- BiScO3/KTa0.25Nb0.75O3 interface on a (001) SrTiO3 substrate: an ML model of a dielectric-dependent hybrid + SOC (remark: this method failed a lab check) conduction-band edge of the second layer above that of the first layer -1.4 eV
- amorphous Zr0.9Lu0.1O1.95/GaN: ML-r2SCAN with hybrid band edges (remark: a learned potential made the glass; this method failed a lab check) conduction-band edge of the insulator above that of the semiconductor 1.3 eV